Surrogate-model predictions for real and hypothetical materials (not simulated directly).

ML-r²SCAN predicts that TiMn₈Ca₅Ba₄O₂₇ (R3̄m) has a shear modulus of 81 GPa.
ML-GGA-PBEsol predicts that Fe₃₂V₈ZrIn₇ (C2/m) has a shear modulus of 73 GPa.
ML-r²SCAN predicts that Zn₃Ba (C2/m) has a shear modulus of 13.6 GPa.
ML-r²SCAN gives CuIr₂Tm₂ (Immm) a shear modulus of 44.2 GPa.